Estimated by a model fitted to DFT

MgPd(110) (Pm-3m) covered by Hf(10-11) (P6_3/mmc) by estimated r2SCAN+rVV10 -> W_sep 3.1 J/m²
rock salt-type ScN(001)/Na(110) interface by estimated r2SCAN+rVV10 (remark: this method failed its lab check) -> W_sep 0.5 J/m²
FePt(001) (P4/mmm) covered by SrTl(110) (Pm-3m) by estimated r2SCAN+rVV10 -> W_sep 2.6 J/m²
TbNiSb(110) (F-43m) covered by CaSO4(100) (Cmcm) by estimated r2SCAN+rVV10 -> W_sep 1 J/m²